Machine-learning estimates:

Rb₂Lu₂Sb₂S (I4/mmm, #139)
functional: ML-r2SCAN+rVV10
lowest Drude plasma frequency: 0.8 eV

silver zinc platinum sulfide Ag₂ZnPtS₄ (P2/c, #13)
functional: ML-HSE06 hybrid DFT
optical polarizability: 28 Å³ per formula unit

ScCu2Si2 (I4/mmm)
functional: ML-r2SCAN meta-GGA
interconnect figure of merit ρλ: 18 ×10⁻¹⁶ Ω m²

calcium titanium oxide Ca₂TiO₄ (Pnma, #62)
functional: ML-r2SCAN meta-GGA
ratio of bulk modulus to shear modulus: 2.2

lithium yttrium vanadium oxide LiYVO₄ (P4̄2₁m, #113)
functional: ML-HSE06 hybrid DFT
optical polarizability: 9 Å³ per formula unit

PdCu2 (C2/m)
functional: ML-r2SCAN meta-GGA
ε_1 at 633 nm: -10

holmium aluminum silicide HoAl₂Si₂ (P3̄m1, #164)
functional: ML-r2SCAN meta-GGA
imaginary part of the interband dielectric function at 0.5 eV: 11

barium actinium thallium oxide BaAcTl₃O₅ (R3̄m, #166)
functional: ML-r2SCAN+rVV10
predicted direct band gap: 2.0 eV